crystal  theory  remark  effective workfunction Φ$_{eff}$ [eV]
Hf$_3$Sc/a-Al$_2$O$_3$ interface  ML-r2SCAN  a learned potential made the glass; this method failed a lab check  3.57